Estimates for ideal, clean interfaces

crystal & theory & remark & work of separation [J/m²] \\
\hline
hexagonal BaAgSb(10-10)/cubic RbAu(110) & ML-predicted r2SCAN+rVV10 & - & 0.6 \\
Pt3Sn(111)/B-terminated HfB2(0001) & ML-predicted r2SCAN+rVV10 & this method has passed no lab check, and failed one on pairs that react & 3.5 \\
tetragonal Nb5Si3(101)/tetragonal KAgO(101) & ML-predicted r2SCAN+rVV10 & this method failed a lab check: work of separation & 1.84 \\
bcc Cr(100)/cubic BAs(100) & ML-predicted r2SCAN+rVV10 & this method failed a lab check: work of separation & 3.09 \\
hexagonal Tc(0001)/rhombohedral SbI3(0001) & ML-predicted r2SCAN+rVV10 & this method failed a lab check: work of separation & 1.21 \\
body-centered cubic Nb(110)/rhombohedral SrZrN2(10-14) & ML-predicted r2SCAN+rVV10 & this method failed a lab check: work of separation & 1.8 \\
tetragonal YSi2(001)/trigonal CaMg2Bi2(0001) & ML-predicted r2SCAN+rVV10 & this method failed a lab check: work of separation & 0.95 \\
cubic HoTl(111)/tetragonal Zr2Ni(110) & ML-predicted r2SCAN+rVV10 & - & 3.14 \\